README: all listed values are machine-learned estimates of what the stated method would give and should not be cited as calculations or measurements. Some random noise has been added.

Using ML-r2SCAN meta-GGA, we find that the best-site segregation energy for one tantalum atom in an interstitial position at the Si(111) face beneath a layer of BeAu (remark: an idealized interface) is about -2.3 eV.
The ML-r2SCAN meta-GGA functional places the segregation energy (best interface site versus semiconductor bulk, negative values favour pile-up) for a substitutional selenium atom at the boundary between Ge(100) and a film of YSi (remark: an idealized interface) at -3.3 eV.
As for interstitial hydrogen at the interface of Ge(100) with an overlayer of Ta (remark: an idealized interface), the dopant segregation energy (best interface site relative to the semiconductor interior, negative if the interface is preferred) with ML-r2SCAN meta-GGA comes out at -1.5 eV.
As for the phosphorus-on-Ge substitution at the plane of contact between Ru (hcp) and Ge(110) (remark: an idealized interface), the segregation energy per dopant atom with ML-r2SCAN meta-GGA comes out at -1.8 eV.
The short answer is that the ML-r2SCAN meta-GGA segregation energy (minimum dopant energy over interface sites minus its energy within the semiconductor) for a single arsenic atom replacing Ge at the C49-TiSi2/Ge(111) interface (remark: an idealized interface) is -1.84 eV.
For substitutional beryllium on the Si site at the interface between Sb and Si(110) (remark: an idealized interface), the segregation energy (negative when the best interface site is more stable than a site inside the semiconductor) at the ML-r2SCAN meta-GGA level of theory is -0.7 eV.
Question: For the Cr_i defect at an interface site in the BaGe/Si(100) stack (remark: an idealized interface), what is the best-site segregation energy (interface minus semiconductor interior) in ML-r2SCAN meta-GGA? Answer: -1.28 eV.
Note that the ML-r2SCAN meta-GGA segregation energy per atom (most stable interface position minus a position inside the semiconductor) for the Lu/Si(100) interface with substitutional indium on the Si site (remark: an idealized interface) is about -1.4 eV.
